Estimates for ideal, clean interfaces

Task: estimate the ML-estimated r2SCAN+rVV10 result for Im-3m Mo(110) on Pa-3 RuTe2(110) (remark: this method failed a lab check: work of separation).
Answer: separation work 3.07 J/m²

Task: estimate the ML-estimated r2SCAN+rVV10 result for the YbIn(110)/B₆As(101̄1) interface (remark: this method failed a lab check: work of separation).
Answer: separation work 2.49 J/m²

Task: estimate the ML-estimated r2SCAN+rVV10 result for the PtCoO₂(011̄2)/AlB₂(101̄1) interface.
Answer: separation work 2.42 J/m²

Task: estimate the ML-estimated r2SCAN+rVV10 result for the Si-terminated RuSi(111)–RuAl(110) interface (remark: this method has passed no lab check, and failed one on pairs that react).
Answer: ideal work of separation (W_sep) 3.92 J/m²

Q: What does ML-estimated r2SCAN+rVV10 give for Im-3m Cs(110) on Fd-3m LaNi2(110)?
A: The separation work is 0.57 J/m².

Q: What does ML-estimated r2SCAN+rVV10 give for the BaPd(010)/TaO₂(110) interface?
A: The separation work is 1.28 J/m².

Task: estimate the ML-estimated r2SCAN+rVV10 result for C2/c Pd5B2(201) on P42/mnm MoO2(100).
Answer: separation work 1.39 J/m²

Task: estimate the ML-estimated r2SCAN+rVV10 result for the Pt₂Ge(101̄1)/Ir₂P(110) interface.
Answer: separation work 3.16 J/m²

Q: What does ML-estimated r2SCAN+rVV10 give for the TaSb₂(201̄)/MoP(0001) interface?
A: The separation work is 3.36 J/m².

Task: estimate the ML-estimated r2SCAN+rVV10 result for the Sr₂Nb₅O₉(001)/NbRu(101) interface.
Answer: separation work 2.16 J/m²

Q: What does ML-estimated r2SCAN+rVV10 give for Fm-3m Rh2P(110) on Pm-3m MgPd(111)?
A: The separation work is 2.96 J/m².

Task: estimate the ML-estimated r2SCAN+rVV10 result for Fm-3m La(111) on Fd-3m LaMg2(100).
Answer: separation work 1.73 J/m²

Task: estimate the ML-estimated r2SCAN+rVV10 result for the RbSmO₂(101̄4)/InAs(110) interface.
Answer: separation work 0.55 J/m²

Q: What does ML-estimated r2SCAN+rVV10 give for the Al₄CO₄(010)/TiO₂(100) (P4₂/mnm) interface?
A: The separation work is 1.13 J/m².

Task: estimate the ML-estimated r2SCAN+rVV10 result for the InSb(100)/OsSb₂(101) interface.
Answer: separation work 1.49 J/m²

Q: What does ML-estimated r2SCAN+rVV10 give for the Al₄CO₄(010)/cubic CsPbBr₃(100) interface?
A: The separation work is 0.72 J/m².

Q: What does ML-estimated r2SCAN+rVV10 give for the Mg(0001)/BaMgF₄(010) interface (remark: this method failed a lab check: work of separation)?
A: The separation work is 0.33 J/m².

Task: estimate the ML-estimated r2SCAN+rVV10 result for the ZrIr₃(100)/β-Co(100) interface.
Answer: separation work 4.92 J/m²

Q: What does ML-estimated r2SCAN+rVV10 give for the NiB(111)/LiZnP(110) interface (remark: this method failed a lab check: work of separation)?
A: The separation work is 1.29 J/m².

Task: estimate the ML-estimated r2SCAN+rVV10 result for the K(110)/CaH₂(001) interface (remark: this method failed a lab check: work of separation).
Answer: separation work 0.39 J/m²

Task: estimate the ML-estimated r2SCAN+rVV10 result for Fd-3m NdPt2(110) on I4/m Hf5Te4(110).
Answer: separation work 2 J/m²

Task: estimate the ML-estimated r2SCAN+rVV10 result for the Ag(111)/WN(0001) interface.
Answer: separation work 3.64 J/m²

Q: What does ML-estimated r2SCAN+rVV10 give for the PtF₄(110)/SiO₂(110) (I4̄2d) interface?
A: The separation work is 1.68 J/m².

Task: estimate the ML-estimated r2SCAN+rVV10 result for the KBr(110)/ZrGeTe₄(010) interface.
Answer: separation work 0.19 J/m²

Q: What does ML-estimated r2SCAN+rVV10 give for the CaCrO₄(110)/MgCN₂(011̄2) interface?
A: The separation work is 0.67 J/m².

Task: estimate the ML-estimated r2SCAN+rVV10 result for the HgCdTe₂(100) [zincblende (110)]/rhombohedral LaAlO₃(101̄4) interface.
Answer: separation work 0.57 J/m²

Task: estimate the ML-estimated r2SCAN+rVV10 result for the WC(101̄0)/RbDyS₂(101̄4) interface (remark: this method failed a lab check: work of separation).
Answer: separation work 1.03 J/m²

Q: What does ML-estimated r2SCAN+rVV10 give for I4/mmm Gd2BiO2(101) on I4/mmm In(101)?
A: The separation work is 0.7 J/m².

Task: estimate the ML-estimated r2SCAN+rVV10 result for the ScAl₃(110)/CrCl₃(0001) interface (remark: this method failed a lab check: work of separation).
Answer: separation work 0.4 J/m²

Task: estimate the ML-estimated r2SCAN+rVV10 result for P-31m Ta2N(0001) on Pm-3m TiRe(111).
Answer: separation work 5.63 J/m²

Q: What does ML-estimated r2SCAN+rVV10 give for P4/mmm CoPt(100) on R-3c GaF3(01-12) (remark: this method failed a lab check: work of separation)?
A: The separation work is 0.75 J/m².

Task: estimate the ML-estimated r2SCAN+rVV10 result for Im-3m Li(110) on P63/mmc Pt2Si3(10-10).
Answer: separation work 2.15 J/m²